Approximate values from a learned model for real and hypothetical materials (not simulated directly):

BrIn2Sb2 (R-3m), (0001) surface; ML-r2SCAN+rVV10; work function φ 5.35 eV
FrNb3O8 (Ibam); ML-r²SCAN; static dielectric constant κ 24.9
Be2AlCN(0001) surface (P3m1, #156); ML-r²SCAN; surface energy γ 1.44 J m-2
amorphous Sc30Fe48H22 at 1.820 g/cm³; ML-r2SCAN+rVV10 (remark: a learned potential made the glass); ΔEf -0.06 eV atom⁻¹
CdSe0.5625S0.4375/MgSe (substrate: GaSb(001)); ML-HSE06 + spin-orbit coupling (remark: this method failed a lab check); CBM of the second layer relative to the first layer 1.23 eV
Ti7Zr(CN2)16 (C2, #5); ML-r2SCANh; enthalpy of formation -0.45 eV atom⁻¹
Hf3C2N (P-3m1), (10-14) surface; an ML model of the study of adsorption in HSE06+D4 (starting from r2SCAN's structures); adsorption energy ΔE_O calculated with HSE06+D4 -0.06 eV
AuCu3 in contact with InAlP2(110); ML-r²SCAN; interfacial energy σ 0.86 J m-2
a-Tb0.6Tm0.4B1.3 on top of 1L-MoS2; ML-r2SCAN with hybrid band edges (remark: a learned potential made the glass; this method failed a lab check; 4f levels left out); CBM of the insulator relative to the semiconductor 1.91 eV
Sr2EuTaO6 (R-3), (40-41) surface, from the bulk band edges; ML-HSE; ionisation energy 6.44 eV
Si–Sb–S glass (81 at.% Si, 17 at.% Sb and 2 at.% S); ML-r2SCAN+rVV10 (remark: a learned potential made the glass); mass per unit volume 3.78 g cm⁻³
BaTiGe3O9(11-20) surface (P-6c2, #188), from the bulk band edges; ML-r²SCAN; ionisation energy 8.24 eV
IrNi3Cu2(103) surface (I-42d, #122); ML-r²SCAN; surface energy γ 2.17 J m-2
ScInN2 (P4/mmm, #123); ML-r²SCAN; static dielectric constant κ 48.5
Ba3Lu(BO3)3 (P-1, #2); ML-r²SCAN; conduction-band effective mass 0.74 m₀
Fr2Sr2(SO4)3 (P2_13, #198); ML-HSE; static dielectric constant κ 7.5
Fr3Bi2Br9 (P-3m1, #164); ML-r2SCAN+rVV10; estimated band gap 2.77 eV
Sb2Te2Se (R-3m), interstitial Sb; ML-HSE (remark: further charges may be stable); ε(0/+) − Ev 0.36 eV
BaMgGa2Si(310) surface (Imm2, #44); an ML model of the study of adsorption in HSE06+D4 (starting from r2SCAN's structures); adsorption energy ΔE_H calculated with HSE06+D4 -0.53 eV
Sr5Y3Al3Ag4S16 (C2/c, #15); ML-HSE; estimated band gap 2.93 eV
Rb4MgW2O6F6(10-14) surface (R-3m, #166), from the bulk band edges; ML-r²SCAN; ionisation energy 6.14 eV
Y12ScC7 (R-3, #148); ML-r²SCAN; electron-phonon resistivity at 300 K 86 uOhm cm
VRh in contact with InP(001); ML-r2SCAN with HSE06 band edges (remark: this method failed a lab check); Schottky barrier Φn 0.37 eV
Fe(110) on Ta-terminated tungsten carbide-structured TaN(10−12); ML-r2SCAN+rVV10 (remark: this method failed a lab check); interfacial cleavage energy 4.27 J m-2